Machine-learning estimates for materials that may not exist

With ML-r2SCAN+rVV10, we obtain for Zn3Sb2 (C2/m, No. 12) an elastic constant (C11) of 82 GPa.
Calculations on LaHfGa (Pnma) with ML-DFT-r2SCAN yield an elastic constant (C11) of 99 GPa.
With ML-r2SCAN+U, we obtain for Sr2PdAlO6 (R-3m) an elastic constant (C11) of 245 GPa.
With ML-DFT-r2SCAN, we obtain for BaSr2Ca2HgCl6 (C2/m, No. 12) an elastic constant (C11) of 43 GPa.
Calculations on LaNi2AsC (Cmcm, No. 63) with ML-DFT-r2SCAN yield an elastic constant (C11) of 219 GPa.
Calculations on Fe5Si6Ag5 (I4/mcm, No. 140) with ML-DFT-r2SCAN yield an elastic constant (C11) of 224 GPa.
With ML-DFT-r2SCAN, we obtain for BeAlB6 (Cmce, No. 64) an elastic constant (C11) of 480 GPa.
Calculations on Sr2Sc2Sn2O (I4/mmm, No. 139) with ML-DFT-r2SCAN yield an elastic constant (C11) of 127 GPa.